| Crystal | Functional | Remark | Estimated gap without tail states [eV] |
|---|---|---|---|
| melt-quenched amorphous Ge26Te27Se47 (at.%) | ML-r2SCAN+D3 | a learned potential made the glass | 1.35 |